CuS2Cl (P2_1/c) was studied in ML-r2SCAN with spin–orbit coupling, where its r²SCAN energy gap with spin-orbit interaction equals 0.90 eV.

In2BaO4 (I4/m) was studied in ML-r2SCAN with spin–orbit coupling, where its r²SCAN energy gap with spin-orbit interaction equals 2.27 eV.

P5H3Br2Li (Pnma) was studied in ML-r2SCAN with spin–orbit coupling, where its r²SCAN energy gap with spin-orbit interaction equals 2.78 eV.

Ra2BaTeO6 (Fm-3m) was studied in ML-r2SCAN with spin–orbit coupling, where its r²SCAN energy gap with spin-orbit interaction equals 4.09 eV.

Within ML-r2SCAN with spin–orbit coupling, SnCoAl (F-43m) is found to have a r²SCAN energy gap with spin-orbit interaction of 0.24 eV.

AlCaBO4 (Cmcm) was studied in ML-r2SCAN with spin–orbit coupling, where its r²SCAN energy gap with spin-orbit interaction equals 5.21 eV.

Fe2Ca3P4 (P2_1/c) was studied in ML-r2SCAN with spin–orbit coupling, where its r²SCAN energy gap with spin-orbit interaction equals 0.53 eV.

Ag2Al2GeS6 (C2/m) was studied in ML-r2SCAN with spin–orbit coupling, where its r²SCAN energy gap with spin-orbit interaction equals 1.62 eV.

InSc5S9 (P-1) was studied in ML-r2SCAN with spin–orbit coupling, where its r²SCAN energy gap with spin-orbit interaction equals 1.56 eV.

Within ML-r2SCAN with spin–orbit coupling, Ta3SIF6 (P3m1) is found to have a r²SCAN energy gap with spin-orbit interaction of 1.25 eV.

Within ML-r2SCAN with spin–orbit coupling, Pa2NiSr3O9 (P-3m1) is found to have a r²SCAN energy gap with spin-orbit interaction of 2.50 eV.

Au2GeS3 (Pnnm) was studied in ML-r2SCAN with spin–orbit coupling, where its r²SCAN energy gap with spin-orbit interaction equals 1.09 eV.

BaAu2HgTeS3 (P1) was studied in ML-r2SCAN with spin–orbit coupling, where its r²SCAN energy gap with spin-orbit interaction equals 0.86 eV.

Within ML-r2SCAN with spin–orbit coupling, GaNaOS (Pmc2_1) is found to have a r²SCAN energy gap with spin-orbit interaction of 3.31 eV.

Within ML-r2SCAN with spin–orbit coupling, WSnO4 (P2_13) is found to have a r²SCAN energy gap with spin-orbit interaction of 3.83 eV.

BaTiP2O8 (P6_3cm) was studied in ML-r2SCAN with spin–orbit coupling, where its r²SCAN energy gap with spin-orbit interaction equals 2.99 eV.

Within ML-r2SCAN with spin–orbit coupling, HCa2LaSe4 (P2/m) is found to have a r²SCAN energy gap with spin-orbit interaction of 1.72 eV.

Within ML-r2SCAN with spin–orbit coupling, YGd2O3ClF2 (Cm) is found to have a r²SCAN energy gap with spin-orbit interaction of 4.83 eV.

BaZnI4 (I41/a) was studied in ML-r2SCAN with spin–orbit coupling, where its r²SCAN energy gap with spin-orbit interaction equals 3.22 eV.

Si28H10F10 (P-1) was studied in ML-r2SCAN with spin–orbit coupling, where its r²SCAN energy gap with spin-orbit interaction equals 1.76 eV.

YHBrI (R3m) was studied in ML-r2SCAN with spin–orbit coupling, where its r²SCAN energy gap with spin-orbit interaction equals 3.44 eV.

Within ML-r2SCAN with spin–orbit coupling, AlCaB3Te7 (Cmme) is found to have a r²SCAN energy gap with spin-orbit interaction of 1.01 eV.

C35H30BrFN4O4 (P1) was studied in ML-r2SCAN with spin–orbit coupling, where its r²SCAN energy gap with spin-orbit interaction equals 2.94 eV.

Cd3Sr3P3Se3O10 (P-1) was studied in ML-r2SCAN with spin–orbit coupling, where its r²SCAN energy gap with spin-orbit interaction equals 2.17 eV.

BaBi2Te4 (I422) was studied in ML-r2SCAN with spin–orbit coupling, where its r²SCAN energy gap with spin-orbit interaction equals 0.23 eV.

Within ML-r2SCAN with spin–orbit coupling, C22H13ClSe2 (P-1) is found to have a r²SCAN energy gap with spin-orbit interaction of 2.10 eV.

Within ML-r2SCAN with spin–orbit coupling, BaAg2F4 (I4/mmm) is found to have a r²SCAN energy gap with spin-orbit interaction of 1.65 eV.

C13H13F2IN2 (P-1) was studied in ML-r2SCAN with spin–orbit coupling, where its r²SCAN energy gap with spin-orbit interaction equals 3.36 eV.

ZnGa2B28 (P1) was studied in ML-r2SCAN with spin–orbit coupling, where its r²SCAN energy gap with spin-orbit interaction equals 0.87 eV.

C5H5O3N (P-1) was studied in ML-r2SCAN with spin–orbit coupling, where its r²SCAN energy gap with spin-orbit interaction equals 3.32 eV.

Se6H5ClN2O (P2_1/c) was studied in ML-r2SCAN with spin–orbit coupling, where its r²SCAN energy gap with spin-orbit interaction equals 1.79 eV.

Within ML-r2SCAN with spin–orbit coupling, Sn2Al2O7 (Fd-3m) is found to have a r²SCAN energy gap with spin-orbit interaction of 2.71 eV.